Estimates, from a fitted model

ML-estimated band gap [eV]:
Na$_2$ZnSn$_2$Se$_6$ 2.14
Rb$_3$Cu$_8$S$_{5.75}$Se$_{0.25}$ 1.46
In$_{0.65}$Ga$_{0.35}$As$_{0.2}$P$_{0.8}$ 1.60
HoKSCl$_2$O$_4$ 6.56
In$_2$BAs$_3$O$_{12}$ 4.25
Ba$_3$As$_3$ClO$_{10}$ 4.87
GdAg$_3$S$_3$ 1.76
Ge$_{0.1}$Ti$_{0.9}$O$_2$ 3.23
Sc$_{1.85}$Y$_{0.15}$O$_3$ (Ia$\bar{3}$, cubic) 5.98
In$_5$Zn$_4$CsSe$_{12}$ 2.03
CuNb$_2$As$_2$O$_{11}$ 2.64
W$_{0.94}$S$_{0.06}$O$_3$ 2.83
GaNa$_3$O$_3$ 3.99
ZnDyRbS$_3$ 3.27
V$_4$GaO$_8$ 0.56
Sr$_{0.7}$Ca$_{0.3}$Te$_{0.6}$O$_{0.35}$S$_{0.05}$ 3.05
Ba$_2$AsScSe$_5$ 1.69
AlSe$_3$ 1.73
RbAs$_{1.2}$P$_{1.8}$ 1.74
NaInSb$_4$O$_{12}$ 3.58
K$_6$CuTe$_4$ 2.05
Au$_{0.05}$Cu$_{1.87}$Mn$_{0.98}$Sn$_{0.18}$Si$_{0.85}$Se$_4$ 1.87
O$_7$Pb$_2$Y$_2$ 2.79
KTb$_{0.4}$Er$_{0.6}$Se$_4$ 1.62
CaNd2Se4 2.05
CaN$_3$ 4.09
MoK$_3$O$_4$F 4.66
Mg0.7Mn0.3GeN2 (Pna21) 3.13
PrLiTe$_2$ 1.58
Mg1.5Zn0.5Ag2S3 (C2/c) 2.39
Na2CdSi1.9Ge0.1Se6 2.66
Bi2Te2.71Se0.29 0.21